The numbers that follow are not calculations or measurements: all are machine-learned estimates of what the specified method would give. Some random noise has been added.

Within ML-r²SCAN, the work of separation (relaxed separated slabs minus the joined interface, per unit area, with the impurity on its preferred side) for an interface holding N at 0.62 monolayer coverage between Sb(0001) and anti-CdI2-structured Ta2C(01-11) (remark: not checked against measurements) comes to 0.2 J m⁻².
Using ML-r²SCAN, we find that the relaxed work of separation for an overlayer of Os(0001) on GeO2(110) (rutile type) with 8.4e14 atoms/cm² of S at the buried interface (remark: not checked against measurements) is about 0.08 J m⁻².
Q: What is the ML-r2SCAN+rVV10 work of separation (relaxed separated slabs minus the joined interface, per unit area, with the impurity on its preferred side) for the interface between Bi(0001) and TaN-terminated TaN(10-11) (tungsten carbide type) containing O at a dose of 6.9e14 cm^-2 (remark: this method has passed no lab check, and failed one on pairs that react)? A: 0.30 J m⁻².
For the impurity-modified work of separation for the Ag(111)/Ti-terminated Mn5Si3-structured Ti5Si3(10-11) stack with 6.6 atoms of C per square nanometre between the layers (remark: not checked against measurements), the ML-r²SCAN value is 1.1 J m⁻².
In ML-r2SCAN+rVV10, the relaxed adhesion energy (work per area to split the interface, minimized over which surface keeps the impurity) associated with the Os(0001)/B-type pentoxide-structured Nb2O5(111) interface with a sheet density of 7.9e14 P atoms per cm² (remark: this method failed a lab check: a work of adhesion's change between two substrates) is 0.6 J m⁻².
Based on ML-r2SCAN+rVV10, the relaxed adhesion energy (work per area to split the interface, minimized over which surface keeps the impurity) for the In(101)/HfO2(100) (polar orthorhombic hafnia type) junction incorporating 7.9e14 atoms/cm² of O (remark: this method failed a lab check: a work of adhesion's change between two substrates) is estimated at about 1.8 J m⁻².
The ML-r2SCAN+rVV10 number for the work of separation after relaxation of Pt(111) bonded to rutile-structured RuO2(100) with 8.7 atoms/nm² of H in between (remark: this method has passed no lab check, and failed one on pairs that react) is 1.4 J m⁻².
When the interface between Cu(111) and rock salt-structured LiF(110) containing O at 4.5 atoms per nm² (remark: not checked against measurements) is treated with ML-r²SCAN, the relaxed adhesion energy (work per area to split the interface, minimized over which surface keeps the impurity) is about 0.75 J m⁻².
